Machine-learning estimates (not first-principles results)

formula & functional & remark & ideal work of separation [J/m2] \\
\hline
Rh(111) on Nb2C(01−11) (anti-CdI2 structure) & ML-r2SCAN+rVV10 & this method failed a lab check & 4.76 \\